Estimates, from a fitted model

compound | ML-estimated fundamental band gap [eV]
Y$_{0.9}$Dy$_{0.1}$VO$_{4}$: 3.72
SnPb$_{15}$O$_{17}$: 2.38
Mg2B0.5Co0.5N2Cl: 3.01
Ge2MnSe5 (C2/c): 1.70
La$_{2}$Ni$_{3}$O$_{6}$: 2.71
Gd$_{2}$O$_{7}$Si$_{0.2}$Zr$_{1.8}$: 5.22
Fe$_{3}$MoO$_{10}$S$_{2}$: 2.20
KAgCl$_{2}$O$_{4}$ (F222): 3.20
Sr$_{3}$SbN$_{0.7}$P$_{0.3}$: 1.16
Ca$_{2}$AlRe$_{2}$H$_{21}$: 4.05
TiO$_{5}$C$_{5}$Cl$_{3}$: 3.12
Sr$_{7}$LiGaSi$_{3}$S$_{15}$: 3.66
Cl3I3PdRb2: 1.37
BaSrZnMoO$_{6}$: 2.72
AlV$_{4}$Se$_{8}$: 0.18
K$_{3}$As$_{2}$Br$_{9}$: 2.48
ZnO$_{0.75}$Se$_{0.25}$: 2.43
K0.85Rb0.15BO2: 5.66
K$_{3}$NaN$_{0.05}$Os$_{1.95}$O$_{9}$: 1.07
Sr2NdFe4SbO12: 2.08
TlBiO3: 1.95
NaDySe2: 3.04
BaGd$_{2}$Ti$_{3}$S$_{10}$: 0.83
PbSn0.35Mn0.65O3: 1.93